Approximate values: calculated results with some random noise added.

The approximate r2SCAN+rVV10 with HSE06 band edges value of the valence offset (film less substrate) for F-43m NbFeSb(110)/F-43m ZnTe(110) is about 0.96 eV.
As for Ca on Zr's site next to La on Zr's site in monoclinic ZrO2 (P21/c) (remark: the host may rearrange around Ca_Zr–La_Zr(0); the host may rearrange around Ca_Zr(0)), the binding energy (positive if they attract) (between neutral defects) with approximate HSE06 comes out at about 1.19 eV.
Evaluating the segregation energy from the bulk for Sb for Si in plane 1 (site 4, with 2 Ni and 2 Si as neighbours) at a contact of amorphous Ni0.50Si0.50 on Si, sample 4 with approximate r2SCAN (VASP, relaxed) gives about -1.27 eV.
At the approximate r2SCAN+rVV10 with HSE06 band edges level, the conduction offset (film less substrate) for I4/mmm Ca2ZnN2(110)/P21/c La2SiO5(010) is -1.95 eV.
Result for interstitial Ti (Ti_i) diffusion in β-gallium oxide (charge state +2) (remark: In r2SCAN a form with the displaced host atom further from the guest, or the host further rearranged, lies up to 0.2 eV below the lowest compact form; In r2SCAN, at the highest saddle, a mostly filled level lies 0.21 eV above the host's conduction edge, so with that method's gap the defect may not hold this charge there; The program warned of excitonic_instability at the lowest form or on the highest hop, so an electronic state may not be the lowest; At the highest saddle the closed shell isn't the lowest electronic state), approximate r2SCAN level, upper bound on the migration barrier (within the (1 0 0) plane): about 1.4 eV.
For the F_i–C_i complex in 4H-silicon carbide (remark: the host may rearrange around C_i–F_i(+1)), the approximate r2SCAN metastable transition level above valence band (+2/+1) is about 0.1 eV.
Note on interstitial H next to interstitial H in cubic Sc2O3 (Ia-3): binding energy (positive if they attract) (between neutral defects) with approximate HSE06 is 3.46 eV.
The approximate r2SCAN (VASP, relaxed) number for the segregation energy from the bulk of the In-doped a-Ti0.50Si0.50/Si contact (wide-cell sample 9, dopant on Si site 8 in plane 4, with 4 Si neighbors) is about -0.72 eV.
The entry for a Σ27(115) grain boundary in Co with O in hole 1 records the approximate r2SCAN (Ansatz, grain ang: 17, mesh ang: 45, relaxed ang: 9) segregation energy per defect as -1.3 eV.
Note on the chlorine interstitial at the interface between Al0.5Ga0.5As and the GaAs(001) substrate (1.56×10¹⁴ per cm²): shift of the band offsets (Al0.5Ga0.5As less GaAs) with approximate HSE06 is about 0.05 eV.
For Pnma Sr2Sn(100)/C2/c Ta2O5(100), the approximate r2SCAN+rVV10 with HSE06 band edges valence offset (film less substrate) is 4.1 eV.
Using approximate r2SCAN, we find that the metastable transition level above valence band (+5/+4) for the Sc_Hf–C_O complex in monoclinic HZO (Pc, an ordered alloy) (remark: the host may rearrange around C_O–Sc_Hf(+5); C_O–Sc_Hf(+5) may not be converged) is about 2.19 eV.
In approximate HSE06 + spin-orbit coupling, the shift of the electron barrier associated with Ga for Ge in plane 1 (site 3, with 1 Ti, 2 Ge and 1 Si as neighbours) at a contact of amorphous Ti0.33(Si,Ge)0.67 on Si0.5Ge0.5, sample 2 is about 0.15 eV.
In approximate HSE06, the binding energy (positive if they attract) (Fermi level at the valence band's top) associated with the Y_Sn–In_Sn complex in α-tin monoxide (P4/nmm) is 0.45 eV.
For interstitial H (H_i) diffusion in β-gallium oxide (charge state +1), the approximate r2SCAN migration barrier (along [0 1 0]) is about 0.3 eV.
Approximate r2SCAN upper bound on the migration barrier (within the (0 1 0) plane) for interstitial Ti (Ti_i) diffusion in ordered ferroelectric HZO (charge state +4) (remark: The lowest form's or the saddle's largest moves, in the smaller cell and then in HSE06, add up to over 0.8 Å, so HSE06's value is less sure): about 3.3 eV.
For the segregation energy (from the interior of Ge) of the H interstitial at the interface between GaAs and the Ge(001) substrate (1.55×10¹⁴ per cm²) (remark: another sort of site lies lower), approximate r2SCAN yields -0.09 eV.
